Surrogate-model predictions

Task: estimate the ML-HSE06 result for interstitial Co and Si on the Hf sublattice on neighbouring sites in baddeleyite-type HfO2 (remark: shallow levels aren't counted).
Answer: energy of the +2/+1 transition above the valence band top 2.79 eV